Approximate values from a learned model for materials that may not exist (not first-principles results).

Mg$_{3}$GeO [Pnma], native Ge interstitial, growth conditions giving the lowest defect formation energy by ML-r²SCAN with HSE06 band edges (remark: further charges may be stable) -> defect formation energy at mid-gap 3.4 eV
SiS$_{2}$ [I-42d], Si-site P, growth conditions giving the lowest defect formation energy by ML-r²SCAN with HSE06 band edges (remark: further charges may be stable) -> defect formation energy at mid-gap 0.7 eV
Ag$_{2}$Al$_{2}$Te$_{3}$S [C2], Al-site Mg, growth conditions giving the lowest defect formation energy by ML-r²SCAN+rVV10 with HSE06 band edges (remark: further charges may be stable) -> defect formation energy at mid-gap 0.5 eV
Bi4O4Se3 [Amm2], Pb on Bi's site by an ML model of the study of a defect (r²SCAN, against HSE06's band edges) (remark: further charges may be stable) -> defect formation energy at mid-gap under the most favorable growth conditions -0.1 eV